Values estimated by a neural network for known or invented materials (not first-principles results)

compound; space group; functional; strongest infrared line [cm-1]
NiFeNb4O12; Cmmm; ML-r²SCAN+U and HSE06; 248